# Properties predicted by machine learning for materials that may not exist (not first-principles results)

[ML-r2SCAN] Cu₄Ga₄Cr₅Sr₇Ba (R3̄, no. 148): volume = 26 Å^3/atom
[ML-r²SCAN+rVV10] cubic YSb(100)/rhombohedral PtCoO₂(0001) junction, fit 2: shortest film–substrate distance = 2.6 angstrom
[ML-r2SCAN] IrAlAcO₆ (P312, no. 149): highest zone-centre LO frequency = 738 1/cm
[ML-r2SCAN] AlZn₃Nb₂ (P6₃/mmc, no. 194): dielectric loss factor ε″ at 633 nm wavelength = 22